However they are worded, all statements below give machine-learned estimates of the named method's results, not calculations or measurements. Some random noise has been added.

For reference, the estimated HSE06 association energy (positive if bound) for neutral pair from neutral constituents for the complex formed by a Bi-for-Si substitution and a H interstitial in zinc-blende Si₀.₅Ge₀.₅ (atomically ordered alloy) is 0.58 eV.
In this work, the Eb for neutral pair from neutral constituents (isolated defects minus complex) for Na_i–Al_i in zinc blende Si0.5Ge0.5 (ordered alloy phase) at the estimated HSE06 level is 1.1 eV.
System: the Au<sub>Ge</sub>–Ca<sub>Si</sub> pair in zinc-blende SiGe (an ordered alloy); functional: estimated HSE06; binding energy of the complex (positive means attraction) for neutral defects: 1.8 eV.
What does estimated HSE06 give for the interstitial trapping energy of the Ga3V complex in α-Ge after capturing W at an interstitial site (remark: all defects neutral)? 2.52 eV.
Our estimated HSE06 estimate of the association energy (neutral defects, positive means attraction) for Hf on Si's site next to interstitial Ti in diamond cubic Si (Fd-3m) is 1.2 eV.
For Ti on Si's site next to Zn on Si's site in diamond cubic Si (Fd-3m), the binding energy (positive if they attract) (between neutral defects) expected from estimated HSE06 is 0.87 eV.
Method: estimated HSE06; property: binding energy (positive if they attract) (between neutral defects); structure: the aluminum–nitrogen complex (Alᵢ–N_Ge) in zinc blende Si₀.₅Ge₀.₅ (ordered alloy); value: 3.72 eV.
Using estimated HSE06, we find that the binding energy (positive if they attract) (between neutral defects) for the nitrogen-palladium pair (N_i–Pd_i) in diamond cubic elemental silicon is about 1.68 eV.
Note on Cd on Ge's site next to Ru on Ge's site in diamond-cubic Ge (Fd-3m): binding energy (positive if they attract) (between neutral defects) with estimated HSE06 is about 0.3 eV.
For the Eb (energy released on pairing) for neutral pair from neutral constituents for a substitutional calcium atom complexed with a boron interstitial (Ca_Ge–B_i) in Ge, the estimated HSE06 value is 3.4 eV.
In this work, the E_bind (neutral pair from neutral constituents, isolated defects minus complex) for Si on Ge's site next to interstitial vanadium in diamond-cubic Ge (Fd-3m) at the estimated HSE06 level is 0.5 eV.
In estimated HSE06, the total binding energy (neutral cluster relative to all its separate neutral parts, positive if bound) associated with a cluster of one Se and one Bi substituted next to a vacancy in diamond cubic Si (No. 227) is 5.0 eV.
For an interstitial vanadium atom attached to a vacancy whose nearest neighbours include two Ga in Ge, the trap binding energy (last interstitial only, all species neutral, positive if trapped) at the estimated HSE06 level of theory is 2.73 eV.
The pair binding energy (neutral pair from neutral constituents, positive means attraction) obtained with estimated HSE06 for the vacancy–sodium complex (Vac_Si–Na_i) in zincblende SiGe (F-43m, #216, ordered mixed crystal) is about 1.64 eV.
Entry for a pair made of oxygen in an interstitial position and fluorine at the germanium position (O_i–F_Ge) in zincblende Si0.5Ge0.5 (ordered arrangement of the alloy atoms): estimated HSE06 binding energy (positive if they attract) (between neutral defects) = about 2.68 eV.
Q: What is the estimated HSE06 binding energy (positive if they attract) (between neutral defects) for a pair made of a substitutional C impurity and a substitutional Nb impurity (C_Si–Nb_Si) in Si? A: about 1.6 eV.
Based on estimated HSE06, the pair binding energy for neutral defects (isolated defects minus complex) for Re on Si's site next to interstitial F in diamond cubic Si (Fd-3m) is estimated at 1.39 eV.
